Output of a DFT surrogate for known or invented materials:

Calculations on triclinic CdSe2Cl6 (P-1) with ML-r2SCAN+rVV10 (remark: without LO-TO splitting) yield a highest zone-center phonon of 332 cm⁻¹. With ML-PBEsol+U, we obtain for rhombohedral IrTiSr2O6 (R-3) (remark: without LO-TO splitting) a highest zone-center phonon of 795 cm⁻¹. Calculations on tetragonal CoMgF5 (I4/mmm) with ML-PBEsol+U (remark: without LO-TO splitting) yield a highest zone-center phonon of 625 cm⁻¹. With ML-DFT-r2SCAN, we obtain for monoclinic Rh8PdSn8Fe3Ba6 (Cm) (remark: without LO-TO splitting) a highest zone-center phonon of 236 cm⁻¹. Calculations on rhombohedral Zn4CaS5 (R-3m) with ML-DFT-r2SCAN (remark: without LO-TO splitting) yield a highest zone-center phonon of 371 cm⁻¹. With ML-DFT-r2SCAN, we obtain for triclinic Mo6La2S9 (P-1) (remark: without LO-TO splitting) a highest zone-center phonon of 419 cm⁻¹. Calculations on CaZnSn2O6 (R3m) with ML-DFT-r2SCAN (remark: without LO-TO splitting) yield a highest zone-center phonon of 669 cm⁻¹. With ML-r2SCAN+U+rVV10, we obtain for CsCdMoF6 (Imma) (remark: without LO-TO splitting) a highest zone-center phonon of 577 cm⁻¹. With ML-DFT-r2SCAN, we obtain for hexagonal Ag2Cu15P3 (P-6m2) (remark: without LO-TO splitting) a highest zone-center phonon of 326 cm⁻¹. With ML-DFT-r2SCAN, we obtain for monoclinic Sr2PtO8H8 (P21/c) (remark: without LO-TO splitting) a highest zone-center phonon of 3775 cm⁻¹. Calculations on tetragonal SnHgTl2Te4 (P42/mmc) with ML-r2SCAN+rVV10 (remark: without LO-TO splitting) yield a highest zone-center phonon of 187 cm⁻¹. With ML-DFT-r2SCAN, we obtain for orthorhombic Cu2GeSeS2 (Imm2) (remark: without LO-TO splitting) a highest zone-center phonon of 378 cm⁻¹. With ML-DFT-r2SCAN, we obtain for monoclinic BeK2GeS4 (C2) (remark: without LO-TO splitting) a highest zone-center phonon of 534 cm⁻¹. With ML-DFT-r2SCAN, we obtain for Sr4Sn2Te3SeS4 (C2/c) (remark: without LO-TO splitting) a highest zone-center phonon of 345 cm⁻¹. Calculations on monoclinic FeRb4Te3O12 (Cc) with ML-r2SCAN+U (remark: without LO-TO splitting) yield a highest zone-center phonon of 780 cm⁻¹. Calculations on monoclinic ZrUBa2O6 (C2/m) with ML-r2SCAN+U (remark: without LO-TO splitting) yield a highest zone-center phonon of 727 cm⁻¹.